Within ML-r2SCAN shifted to the HSE06 gap, K3O12RbV4 (R32, no. 155) is found to have a refractive index at 589 nm (across c) of 1.89.
Within ML-r2SCAN meta-GGA, AgAuSn6Sr2 (Cmmm, no. 65) is found to have a Poisson ratio of 0.351.
Within ML-r2SCAN meta-GGA, BiNi16O31 (P3m1, no. 156) is found to have a magnetisation of 0.042 T.
Within ML-r2SCAN meta-GGA, Ag2GeInPd2Ti2 (P-4m2, no. 115) is found to have an elastic constant (C33) of 138 GPa.
Within ML-r2SCAN meta-GGA, Ac3In2Ag3B2S3O9 (P4/nmm) is found to have a r2SCAN gap without the coupling of 1.55 eV.
Within ML-r2SCAN meta-GGA, Br2H8HgMo2N2O10 (C2/c, no. 15) is found to have a r2SCAN gap without the coupling of 3.03 eV.
Ag2PtS3 (P2_1/c, no. 14) was studied in ML-r2SCAN+rVV10, where its net magnetic moment equals 0.000 μB per atom.
Ba4CaH6Np2O7Re (R-3, no. 148) was studied in ML-r2SCAN meta-GGA, where its electron density of states mass equals 5.7 m_e.